Machine-learning estimates, not calculations

We ran ML-estimated HSE06 on the As_O-In_Hf complex in monoclinic HfO2 in P21/c and found that its binding energy (positive if they attract) (As_O(+5) + In_Hf(-1) → As_O–In_Hf(+4)) is 1.89 eV.
When the nearest-neighbour pair of an interstitial F atom and the Ga-on-As substitution in zinc-blende GaAs is calculated with ML-estimated HSE06, the binding energy (attraction positive) for Ga_As(-2) + F_i(-1) → Ga_As–F_i(-3) is -0.44 eV.
When Cl on O's site next to Mo on La's site in hexagonal La2O3 is calculated with surrogate HSE06, the binding energy with pair and constituents neutral is 1.64 eV.
When the C_O-P_Si complex in sinoite (Si2N2O) is calculated with ML-HSE06, the pair binding energy at total charge -1 is 2.88 eV.
When B occupying one Si site and substitutional Bi on the Si site side by side in 4H-SiC is calculated with ML-HSE06, the binding energy for all-neutral constituents is 3.06 eV.
When the I_N-Mo_Al pair in wurtzite AlN in P63mc is calculated with ML-estimated HSE06, the binding energy for I_N(+2) + Mo_Al(+1) → I_N–Mo_Al(+3) is -0.7 eV.
We ran ML-estimated HSE06 on one Mn atom in an interstitial position and the B vacancy on neighbouring sites in bulk hexagonal BN and found that its fixed-charge binding energy for v_B(-2) + Mn_i(0) → v_B–Mn_i(-2) is 5.42 eV.
We ran estimated HSE06 on the nearest-neighbour pair of the V_Hf defect and the Al_Hf substitutional defect in HfZrO4 in Pc (an ordered alloy) and found that its Fermi-level-dependent binding energy at mid-gap is 0.07 eV.